# Values estimated by a neural network (not simulated directly)

[ML-r²SCAN with HSE06 band edges] InPaGe2O8 (#119), Y atom occupying a Pa lattice site (YPa), growth conditions giving the lowest defect formation energy (remark: further charges may be stable): formation energy with the Fermi level at midgap = 0.68 eV
[ML-r²SCAN with HSE06 band edges] C10H9BrO5 (#2), As atom occupying an O lattice site (AsO), growth conditions giving the lowest defect formation energy (remark: further charges may be stable): formation energy with the Fermi level at midgap = 2.48 eV
[ML-r²SCAN+rVV10 with HSE06 band edges] Ba3Sr12MgTe15S2 (I212121), interstitial Ba, in the growth that favours it most (remark: further charges may be stable): formation energy with the Fermi level at midgap = 1.77 eV
[ML-r²SCAN with HSE06 band edges] KAgZrS3 (P21/m), Co on Zr's site, in the growth that favours it most (remark: further charges may be stable): formation energy with the Fermi level at midgap = 1.18 eV
[ML-r²SCAN+rVV10 with HSE06 band edges] tin oxide (SnO) (#57), Cl atom occupying an O lattice site (ClO), growth conditions giving the lowest defect formation energy (remark: further charges may be stable): formation energy with the Fermi level at midgap = 1.43 eV
[ML-r²SCAN with HSE06 band edges] Ca2BiVO6 (Cmc21), Si on V's site, in the growth that favours it most (remark: further charges may be stable): formation energy with the Fermi level at midgap = -0.33 eV
[ML-r²SCAN+rVV10 with HSE06 band edges] CdGa4Sb4Se (#160), Mg atom occupying a Ga lattice site (MgGa), growth conditions giving the lowest defect formation energy (remark: further charges may be stable): formation energy with the Fermi level at midgap = 0.83 eV
[an ML model of the study of a defect (r²SCAN+rVV10, against HSE06's band edges)] Ag2HgSiSe3S (#8), interstitial Zn atom (Zn_i) (remark: further charges may be stable): ΔE_f of the defect at midgap under optimal growth conditions for its formation = 1.57 eV
[ML-r²SCAN with HSE06 band edges] Ca3Al2Si3O12 garnet, Mg atom occupying an Al lattice site (MgAl), growth conditions giving the lowest defect formation energy (remark: further charges may be stable): formation energy with the Fermi level at midgap = -0.53 eV
[ML-r²SCAN with HSE06 band edges] gallium phosphide (GaP) (#216), Zn atom occupying a Ga lattice site (ZnGa), growth conditions giving the lowest defect formation energy (remark: further charges may be stable): formation energy with the Fermi level at midgap = -0.17 eV
[ML-r²SCAN+rVV10 with HSE06 band edges] AgCuZnSiTe4 (#82), interstitial H atom (H_i), growth conditions giving the lowest defect formation energy (remark: further charges may be stable): formation energy with the Fermi level at midgap = 1.59 eV
[ML-r²SCAN+rVV10 with HSE06 band edges] hafnium selenide (HfSe3) (#11), interstitial H atom (H_i), growth conditions giving the lowest defect formation energy (remark: further charges may be stable): formation energy with the Fermi level at midgap = 1.70 eV
[ML-r²SCAN+rVV10 with HSE06 band edges] CuZn2AlS4 (I-42m), Fe on Zn's site, in the growth that favours it most (remark: further charges may be stable): formation energy with the Fermi level at midgap = 0.08 eV
[ML-r²SCAN+rVV10 with HSE06 band edges] Mg3Te2Se (Cc), V on Se's site, in the growth that favours it most (remark: further charges may be stable): formation energy with the Fermi level at midgap = 2.26 eV
[ML-r²SCAN+rVV10 with HSE06 band edges] AgGa2AsSe2 (#119), Si atom occupying a Ga lattice site (SiGa), growth conditions giving the lowest defect formation energy (remark: further charges may be stable): formation energy with the Fermi level at midgap = 0.45 eV
[ML-r²SCAN+rVV10 with HSE06 band edges] CaLaAsSe (R3m), La vacancy, in the growth that favours it most (remark: further charges may be stable): formation energy with the Fermi level at midgap = 3.33 eV